Machine-learning estimates for materials that may not exist (not calculations)

Within ML-r²SCAN+rVV10 with HSE06 band edges, a LiGa (100) [Fd$\bar{3}$m] contact to GeS (100) [Pnma] (remark: this method failed a lab check) is found to have a Schottky barrier to the conduction band of 0.63 eV.
Sr2NiGe4Pd2Au (F-43m) was studied in ML-r²SCAN, where its modulus of elasticity in shear equals 27.0 GPa.